1. MnInCrO4 (Imma, no. 74): ML-HSE06 predicted band gap 3.1 eV
2. Na7GdCu4Te2O13 (P-1, no. 2): ML-r²SCAN CBM effective mass 2.0 m_e
3. WSb3(PO4)6 (R3, no. 146): ML-r2SCAN+U mh* 12 m_e
4. Li0.56Si0.24Sr0.2Ox glass: ML-r²SCAN (remark: a learned potential made the glass) predicted band gap Eg including band-tail states 3.8 eV
5. cubic copper tantalum sulfide (100)/monoclinic gallium oxide (100) heterojunction: ML-r2SCAN+rVV10 with HSE06 band edges VBO (film relative to the substrate) 2.5 eV
6. Na4CaF6 (R-3c, no. 167): ML-r²SCAN predicted band gap 7.2 eV
7. Ac4AsS3 (C2/m, no. 12), (001) face: ML-RPBE E_vac − EF 2.4 eV
8. TiNi2Ga/InAlP2(001) contact: ML-r2SCAN with HSE06 band edges (remark: this method failed a lab check) φBn 0.9 eV
9. amorphous Hf46Pt39Sc15 oxide: ML-r²SCAN (remark: a learned potential made the glass) formation energy -2.5 eV atom⁻¹
10. BaAl2ThO6 (P-1, no. 2): ML-HSE06 predicted band gap 5.8 eV
11. InAg2Pd8PtAu4 (I4/mcm, no. 140): ML-r²SCAN ωp 4.7 eV
12. Rb2NaInO3 (Cmme, no. 67): ML-r²SCAN (remark: without LO-TO splitting) ω_max(Γ) 591 1/cm